Surrogate-model predictions for known or invented materials:

With ML-r²SCAN, we obtain for BaSr₂YCo₂Pt₆ (P6̄m2, no. 187) an unscreened intraband plasma energy of 2.7 eV.
With ML-r²SCAN, we obtain for Mg₄In₂Ir₆PdPt₃Rh₈ (P31m, no. 157) an unscreened intraband plasma energy of 4.6 eV.
With ML-r²SCAN, we obtain for Sc₃FeO (C2/m, no. 12) an unscreened intraband plasma energy of 1.8 eV.
With ML-r²SCAN, we obtain for La₂ScPt₄Si₃ (P4̄m2, no. 115) an unscreened intraband plasma energy of 3.5 eV.